Estimates, from a fitted model

# ML-estimated Debye characteristic temperature [kelvin]; ML-estimated highest phonon frequency [cm⁻¹]; ML-estimated atomic volume [Å³]
B1 Er1 N1 Ni1: 460, 948, 11.40
CuK2InS4: 230, 380, 25.3
Nb0.76Ru1.24: 360, 259, 15.10
Ca1 Co2 Ga9: 330, 303, 16.79
As1 B2 Fe5: 490, 622, 10.20
Ni2 Rb1 S2: 230, 367, 19.69
B1 Cs1 Ni1 O8 V2: 370, 1223, 14.22
Ce1 Cr1 Sb3 (Pbcm, no. 57): 210, 228, 24.7
Fe0.3Ni0.7B (Pnma, no. 62): 660, 767, 8.06
Pd2 Si2 Sm1: 330, 408, 17.17
C2 Dy1 Pd1: 400, 1292, 13.54
Cd2 Ru2 S7 (Fd-3m, no. 227): 330, 429, 18.49
Ir1 Mg1 Mn1 O6: 510, 746, 10.35
Ba1 H1 O1: 250, 1773, 17.50
Al1 Cl5 Pt1: 170, 482, 25.5
Ho3Al7Ag2: 360, 331, 19.13
Co13 Y1 (Fm-3c, no. 226): 410, 316, 12.52
H1 Mg1 Na5 S5 Sn1: 270, 913, 21.8
B4 Eu2 Ni5: 370, 597, 12.42
As1 Mg1: 320, 302, 21.7
Ba3 Cr2 O12 Si3 (Ia-3d, no. 230): 490, 965, 13.12
Al1 Cu1 Fe1 Pt1 Ti1: 310, 335, 13.86
CaCo1.581Ni0.279As2: 280, 286, 16.60
As1 F1 Sr1 Zn1: 320, 290, 19.33
Mo0.1W0.9: 390, 247, 15.75
Re0.26Mo0.74: 410, 253, 15.35
Ga1 S3: 250, 484, 22.6
Ga1 La2 O1 P2: 310, 467, 21.5
Lu1 Pd10 Y1: 270, 243, 16.56
Ge1 Zn1 Zr1: 410, 263, 17.35
Eu2 Nb3 S2: 260, 296, 21.2
Si1.13Au0.87: 270, 386, 17.55